Approximate values: calculated results with some random noise added.

In this work, the migration barrier (in all three dimensions) for Nb migration by the vacancy mechanism in CoSi2 (Fm-3m, fluorite-type, on Co's site, paired with a vacancy of Co) at the approximate DFT (r2SCAN) level is 2.8 eV.
As for H diffusing interstitially in rutile tin dioxide (1+ charge state), the migration barrier (along [0 0 1]) with approximate DFT (r2SCAN) comes out at 0.4 eV.
Entry for the S–vacancy pair moving on the O sublattice in garnet YAG (neutral charge state) (remark: At the highest saddle the closed shell isn't the lowest electronic state): approximate hybrid DFT (HSE06) migration barrier (along [1 -1 -1]) = 4.14 eV.
The migration barrier (in all three dimensions) for Cr diffusing interstitially in cuprite cuprous oxide (1+ charge state, unpaired electrons: 5) (remark: The search reached its limit of time before it had tried every likely hop, so a lower path is likelier than usual; In HSE06, in the smaller cell, the end of a hop relaxed to below the form that HSE06's barrier counts from, so that barrier may be too low by about 0.2 eV), according to approximate DFT (r2SCAN), is 1.51 eV.
For a system consisting of Sb diffusing interstitially in β-silicon nitride (1- charge state), the approximate hybrid DFT (HSE06) migration barrier (along [0 0 1]) is 0.4 eV.
Going by approximate DFT (r2SCAN), the migration barrier (in all three dimensions) for Ge migration by the vacancy mechanism in AlAs (F-43m, zinc-blende, on Al's site, paired with a vacancy of Al, charge -2) should be about 2.0 eV.
According to approximate hybrid DFT (HSE06), the migration barrier (in all three dimensions) for Au migration by the interstitial mechanism in Si (Fd-3m, diamond-cubic, charge +1) equals 0.1 eV.
Property: migration barrier (in all three dimensions); system: Mn diffusing interstitially in bixbyite yttrium oxide (3+ charge state, unpaired electrons: 4) (remark: r2SCAN's barrier changed by -0.33 eV from the smaller supercell to the larger, so it may not be converged in the cell's size); approximate DFT (r2SCAN) value: about 1.17 eV.
Approximate DFT (r2SCAN) predicts the migration barrier (within the (1 0 0) plane) for He diffusing interstitially in monoclinic zirconia (neutral charge state) to be 1.89 eV.
The approximate DFT (r2SCAN) result for the migration barrier (in all three dimensions) of Ru migration by the interstitial mechanism in InP (F-43m, zinc-blende, charge 0, unpaired electrons: 2) is about 0.7 eV.
Next is Li migration by the interstitial mechanism in ZrSiO4 (I41/amd, zircon-type, charge +1), where approximate hybrid DFT (HSE06) puts the migration barrier (along [0 0 1]) at about 0.4 eV.
Question: For Ru diffusing interstitially in α-quartz germanium dioxide (2+ charge state, unpaired electrons: 2) (remark: If the spin changes on the way, to 4 unpaired electrons, the barrier in r2SCAN could be as low as 0.44 eV; If the spin changes on the way, to 4 unpaired electrons, the barrier in HSE06 could be as low as 0.42 eV), what is the migration barrier (along [0 0 1]) in approximate DFT (r2SCAN)? Answer: about 0.86 eV.
The approximate DFT (r2SCAN) value of the migration barrier (in all three dimensions) for In migration by the interstitial mechanism in Al2O3 (R-3c, corundum, charge +3) is about 3.3 eV.
Note that the approximate DFT (r2SCAN) migration barrier (along [0 1 0]) for Zn diffusing interstitially in β-gallium oxide (2+ charge state) is 0.09 eV.
The table lists the approximate DFT (r2SCAN) migration barrier (in all three dimensions) for the Sr–vacancy pair moving on the Ti sublattice in rutile titanium dioxide (6- charge state) (remark: The guest and the vacancy have formal charges of one sign, so they may repel, and be kept together only by the definition) as about 2.09 eV.
As for Ar migration by the interstitial mechanism in AlAs (F-43m, zinc-blende, charge 0), the migration barrier (in all three dimensions) with approximate hybrid DFT (HSE06) comes out at about 1.3 eV.
According to approximate hybrid DFT (HSE06), the migration barrier (along [0 1 0]) for N diffusing interstitially in β-gallium oxide (3+ charge state) equals about 0.95 eV.
Estimated migration barrier (in all three dimensions) for La diffusing interstitially in zinc-blende ZnS (3+ charge state) (approximate DFT (r2SCAN)): 0.90 eV.
